Approximate values from a learned model for real and hypothetical materials (not simulated directly):

| crystal | space group | theory | colour CIELAB (L*) |
|---|---|---|---|
| SnAuIn2Ba3 | Imm2, No. 44 | ML-r²SCAN | 74.2 |